Estimates from a network trained on simulations for real and hypothetical materials (not simulated directly).

the amorphous Zr0.8B0.2O1.63N0.18/GaN insulator-semiconductor interface was studied in ML-r²SCAN with hybrid band edges (remark: a learned potential made the glass; this method failed a lab check), where its electron barrier equals 1.37 eV.

Within ML-r²SCAN+rVV10, C2H6Cd (No. 14) is found to have a hole mass of 1.88 m_e.

Within ML-r²SCAN, a (21-30)-oriented surface of LiSc6 (No. 176) is found to have a work function of 3.20 eV.

A (111)-oriented surface of LuNiGa (No. 62) was studied in ML-GGA-PBEsol, where its work function equals 3.61 eV.